# Learned estimates of DFT results for materials that may not exist

Formula; Symmetry; Functional; Shear modulus [GPa]
NiPt3Te8; C2/m; ML-r2SCAN+rVV10; 31.5
Ir5In2Bi; I4/mmm; ML-r²SCAN; 73
Pr2Rh3Nb; R-3m; ML-r²SCAN; 43.1
Ag14O; P4/nmm; ML-r2SCAN+rVV10; 29.0